InGaP (31.25% In)/GaAsP (37.5% P) heterojunction, strained to Al0.9375Ga0.0625As (001)
functional: ML-HSE06+SOC
remark: this method failed a lab check
valence band offset (first layer relative to the second layer): -0.3 eV

Hg0.1875Mg0.8125S0.4375Se0.1875Te0.375/HgZnTe (37.5% Hg) heterojunction, strained to ZnS0.3125Te0.6875 (001)
functional: ML-HSE06+SOC
remark: this method failed a lab check
valence band offset (first layer relative to the second layer): -1.2 eV

In0.625Al0.375P/In0.25Al0.75As on GaAs(001)
functional: ML-HSE06+SOC
remark: this method failed a lab check
valence band offset (first layer relative to the second layer): -0.3 eV

Al0.0625Ga0.9375As0.5625Sb0.4375/HgZnS (50% Hg) heterojunction, strained to GaAs (110)
functional: ML-HSE06+SOC
remark: this method failed a lab check
valence band offset (first layer relative to the second layer): 1.5 eV

Ge/SiGe (28.125% Ge) heterojunction, strained to Si0.71875Ge0.28125 (001)
functional: ML-HSE06+SOC
remark: this method failed a lab check
valence band offset (first layer relative to the second layer): 0.8 eV

In0.4375Al0.3125Ga0.25As/Al0.4375Ga0.5625As0.8125Sb0.1875 heterojunction, strained to InAs (001)
functional: ML-HSE06+SOC
remark: this method failed a lab check
valence band offset (first layer relative to the second layer): -0.2 eV

GaAsSb (50% Sb)/Al0.6875Ga0.3125As0.3125Sb0.6875 heterojunction, strained to InAs (001)
functional: ML-HSE06+SOC
remark: this method failed a lab check
valence band offset (first layer relative to the second layer): 0.3 eV

In0.3125Ga0.6875P0.25Sb0.75/Al0.5625Ga0.4375As0.9375P0.0625 heterojunction, strained to Ge (110)
functional: ML-HSE06+SOC
remark: this method failed a lab check
valence band offset (first layer relative to the second layer): 1.4 eV

SiGe (34.375% Ge)/In0.25Al0.75As0.4375P0.5625 heterojunction, strained to Al0.375Ga0.625P (001)
functional: ML-HSE06+SOC
remark: this method failed a lab check
valence band offset (first layer relative to the second layer): 0.6 eV

ZnCdS (43.75% Zn)/SiGe (15.625% Ge) heterojunction, strained to Si (001)
functional: ML-HSE06+SOC
remark: this method failed a lab check
valence band offset (first layer relative to the second layer): -1.3 eV

SiGe (12.5% Ge)/SiSn (6.25% Sn) heterojunction, strained to Si0.875Ge0.125 (001)
functional: ML-HSE06+SOC
remark: this method failed a lab check
valence band offset (first layer relative to the second layer): -0.1 eV

Al0.875Ga0.125P/ZnSe on GaAs(110)
functional: ML-HSE06+SOC
remark: this method failed a lab check
valence band offset (first layer relative to the second layer): 0.2 eV

ZnO/Al0.9375Ga0.0625N on GaN(0001)
functional: ML-HSE06+SOC
remark: this method failed a lab check
valence band offset (first layer relative to the second layer): 0.6 eV

In0.1875Ga0.8125As0.3125Sb0.6875/AlGaAs (93.75% Al) heterojunction, strained to GaSb (001)
functional: ML-HSE06+SOC
remark: this method failed a lab check
valence band offset (first layer relative to the second layer): 0.7 eV

In0.375Al0.625As0.5625P0.4375/In0.25Ga0.75As0.375P0.625 heterojunction, strained to InP (110)
functional: ML-HSE06+SOC
remark: this method failed a lab check
valence band offset (first layer relative to the second layer): -0.3 eV

Si0.6875Ge0.28125Sn0.03125/AlAsP (43.75% P) heterojunction, strained to Ge (110)
functional: ML-HSE06+SOC
remark: this method failed a lab check
valence band offset (first layer relative to the second layer): 0.9 eV